Surrogate-model predictions

According to ML-predicted r²SCAN+rVV10, P2/c InNbO4(11-1) with a P4_2/mnm MoO2(001) overlayer (remark: this method failed a lab check: work of separation) has a work of separation of 1.7 J/m².
According to ML-predicted r²SCAN+rVV10, Sr(001) on B-ended MoB2(0001) (rhombohedral MoB2 structure) (remark: this method has passed no lab check, and failed one on pairs that react) has a work of separation of 2.6 J/m².
At the ML-predicted r²SCAN+rVV10 level, Pc Ag2ZnSiS4(010) with a R-3m RbLuO2(10-14) overlayer shows a work of separation of 0.7 J/m².
At the ML-predicted r²SCAN+rVV10 level, P6_3mc BeO(10-10) with a Pmc2_1 InGaN2(110) [wurtzite (10-10)] overlayer shows a work of separation of 0.9 J/m².
At the ML-predicted r²SCAN+rVV10 level, Pm-3m NdHg(110) with a C2/m Sr2Ru3O10(100) overlayer shows a work of separation of 3.7 J/m².
At the ML-predicted r²SCAN+rVV10 level, P4/nmm PrOCl(001) with a P6_3/mmc InGaO3(11-20) overlayer shows a work of separation of 0.6 J/m².
According to ML-predicted r²SCAN+rVV10, F-43m SiC(110) with a C2/c LaNbO4(010) overlayer has a work of separation of 1.6 J/m².
At the ML-predicted r²SCAN+rVV10 level, P-3m1 Ag2F(10-10) with an I4/mmm Pt2Si(100) overlayer shows a work of separation of 1.8 J/m².